A fitted model's guesses for known or invented materials

formula & theory & remark & Young's modulus [GPa] \\
\hline
amorphous Ta44Sn27W16Si13 oxide & ML-r2SCAN+rVV10 & a learned potential made the glass & 78 \\
a-N0.55S0.33La0.12 & ML-r2SCAN+rVV10 & a learned potential made the glass & 33 \\